Surrogate-model predictions

Within ML-estimated r2SCAN+rVV10, SrTl(100) [Pm-3m]/Ni2Ge(100) [Pnma] is found to have a work of separation of 2.02 J/m².
NiSb(10-10) [P63/mmc]/Ag3PS4(010) [Pmn21] was studied in ML-estimated r2SCAN+rVV10 (remark: this method failed a lab check: work of separation), where its work of separation equals 0.5 J/m².
ZrS(001) [P4/nmm]/Ni2Si(101) [Pnma] was studied in ML-estimated r2SCAN+rVV10, where its work of separation equals 1.42 J/m².
Within ML-estimated r2SCAN+rVV10, V3S(101) [I-42m]/BaI2(101) [Pnma] (remark: this method failed a lab check: work of separation) is found to have a work of separation of 0.64 J/m².
Fm-3m Co2FeGa(100) on Pm-3m PrCd(110) was studied in ML-estimated r2SCAN+rVV10, where its work of separation equals 3.02 J/m².
TiSi2(001) [Fddd]/Nb(110) [Im-3m] was studied in ML-estimated r2SCAN+rVV10, where its work of separation equals 4.4 J/m².
Within ML-estimated r2SCAN+rVV10, Pmmn RuB2(001) on Fd-3m Ge(100) (remark: this method failed a lab check: work of separation) is found to have a work of separation of 2.76 J/m².
Within ML-estimated r2SCAN+rVV10, BaWO4(001) [I41/a]/Fe2O3(10-11) [R-3c] is found to have a work of separation of 0.95 J/m².